Task: estimate the ML-r2SCAN meta-GGA result for orthorhombic CoGa4Zr in Imm2, No. 44.
Answer: C_abs/V of a small sphere in water (700–1350 nm) 4.16 μm²/μm³